Sc2MgNi2 in #127
functional: ML-r²SCAN
imaginary part of the interband dielectric function at 3 eV: 11.8

Mg2Pd4Ni2B in I4/mmm
functional: ML-r²SCAN
imaginary part of the interband dielectric function at 3 eV: 9.2

RhPd2Cu in R-3m
functional: ML-r²SCAN
imaginary part of the interband dielectric function at 3 eV: 11.6

Mg3PdSn3Ge2 in #189
functional: ML-r²SCAN
imaginary part of the interband dielectric function at 3 eV: 17.5

Sm2Pd5Cu5 in #65
functional: ML-r²SCAN
imaginary part of the interband dielectric function at 3 eV: 11.3

Ca24Sc2Ni2Ag3Pd7 in #160
functional: ML-r²SCAN
imaginary part of the interband dielectric function at 3 eV: 3.91

WCr2Ir in #63
functional: ML-r²SCAN
imaginary part of the interband dielectric function at 3 eV: 27.0

La3Sn6Pt18Au7 in #164
functional: ML-r²SCAN
imaginary part of the interband dielectric function at 3 eV: 13.0

Zr5Al2Sn in I4/mcm
functional: ML-r²SCAN
imaginary part of the interband dielectric function at 3 eV: 12.0

V5Mo2Ir in #139
functional: ML-r²SCAN
imaginary part of the interband dielectric function at 3 eV: 24.6

Sc2PtC in R-3m
functional: ML-r²SCAN
imaginary part of the interband dielectric function at 3 eV: 10.9

ScZr2Pd2 in P4/mbm
functional: ML-r²SCAN
imaginary part of the interband dielectric function at 3 eV: 10.7